Rough figures, taken from calculations and perturbed at random

Q: What does approximate HSE06 give for a C(O)-C(Al) pair in alpha-Al₂O₃ (R-3c, no. 167) (remark: a level of C_Al–C_O may be missing)?
A: The transition level ε(−/3−) measured from the VBM is 5.99 eV.

Task: estimate the approximate HSE06 result for La on Hf's site next to Ta on Hf's site in HfZrO4 (Pc) (an ordered alloy) (remark: some electrons of La_Hf–Ta_Hf(-3) may be the host's own; some electrons of La_Hf–Ta_Hf(-4) may be the host's own).
Answer: transition level ε(3−/4−) measured from the VBM 5.56 eV

Task: estimate the approximate HSE06 result for a N(O)-Ge(Zr) pair in monoclinic O₂Zr (P2₁/c, no. 14) (remark: the host may rearrange around Ge_Zr–N_O(+7); Ge_Zr–N_O(+7) may not be converged; Ge_Zr–N_O(+5) has rearranged away from the named sites).
Answer: transition level ε(7+/5+) measured from the VBM 0.46 eV

Q: What does approximate HSE06 give for a Zn(Si)-C(Si) pair in Si?
A: The transition level ε(−/2−) measured from the VBM is 0.37 eV.

Task: estimate the approximate HSE06 result for a Li(Ga)-Ca(Ga) pair in beta-Ga₂O₃ (C2/m, no. 12).
Answer: transition level ε(0/−) measured from the VBM 1.9 eV

Task: estimate the approximate HSE06 result for the V(O) defect in HfO₂ (Pca2₁, no. 29).
Answer: transition level ε(2+/+) measured from the VBM 3.61 eV

Q: What does approximate HSE06 give for a Sn(Si)-Hf(Si) pair in low quartz (O₂Si)?
A: The transition level ε(+/0) measured from the VBM is 0.43 eV.

Q: What does approximate HSE06 give for a V(C)-V(C) pair in cubic diamond (C)?
A: The transition level ε(−/2−) measured from the VBM is 2.91 eV.